Output of a DFT surrogate for possibly hypothetical materials.

With an ML model of a learned potential, we obtain for a-As–Sb–S (23 at.% As, 6 at.% Sb and 71 at.% S) a dens. of 2.87 g/cm³. Calculations on a-Al-Si-O-N (cation ratio Al:Si = 76:24, N/(N+O) = 0.14) with an ML model of a learned potential yield a dens. of 2.83 g/cm³.